Approximate values from a learned model for known or invented materials (not calculations)

At the ML-r²SCAN level, Pt2Mn in P-3m1, no. 164 shows a cohesive energy with spin-orbit coupling of 5.0 eV/atom.